Within ML-r²SCAN, Mg3 O9 W2 (P2_1/m) is found to have a zero point energy of 74 meV/atom.

Within ML-r²SCAN, Tc3C (Pnma) is found to have a zero point energy of 49 meV/atom.

Within ML-r²SCAN, Mn1 Ni1 Sn1 (F-43m) is found to have a zero point energy of 30 meV/atom.

Li2 O3 (C2/c) was studied in ML-r2SCAN+U, where its zero point energy equals 72 meV/atom.

Within ML-r2SCAN+U, F7 Fe1 K2 V1 (P2) is found to have a zero point energy of 44 meV/atom.

Within ML-r2SCAN+rVV10, C4 F6 Ga1 O4 (P-1) is found to have a zero point energy of 106 meV/atom.

B2 Er2 Na2 O10 W1 (P2_1/c) was studied in ML-r²SCAN, where its zero point energy equals 82 meV/atom.

Ca6 Cl3 F3 Sb2 (Pm-3m) was studied in ML-r2SCAN+rVV10, where its zero point energy equals 33 meV/atom.

Ag3AsO4 (Pmn21) was studied in ML-r²SCAN, where its zero point energy equals 51 meV/atom.

Cu1 Mg30 O32 Zn1 (P4/mmm) was studied in ML-r²SCAN, where its zero point energy equals 74 meV/atom.

Within ML-r²SCAN, Al5 Zr2 (P6_3/mmc) is found to have a zero point energy of 44 meV/atom.

Co1 Cu1 In1 S4 (P4_122) was studied in ML-r²SCAN, where its zero point energy equals 41 meV/atom.

NpGe2F8 (C2/m) was studied in ML-r2SCAN+U, where its zero point energy equals 45 meV/atom.

Ni5Si3 (C2/c) was studied in ML-r²SCAN, where its zero point energy equals 44 meV/atom.

Bi2 O2 Se3 Sr2 (C2/m) was studied in ML-r²SCAN, where its zero point energy equals 30 meV/atom.

Within ML-r2SCAN+U, Cr1 F4 Li2 (C2/m) is found to have a zero point energy of 55 meV/atom.